Properties predicted by machine learning for possibly hypothetical materials (not calculations):

When the interface of β-Al0.75In0.5Ga0.75O3 with β-Ga1.75In0.25O3, pseudomorphic on β-Ga2O3(010) is calculated with an ML model of a dielectric-dependent hybrid+SOC (remark: this method failed a lab check), the band offset CBM(β-In0.25Ga1.75O3) − CBM(β-Al0.75In0.5Ga0.75O3) is -0.19 eV.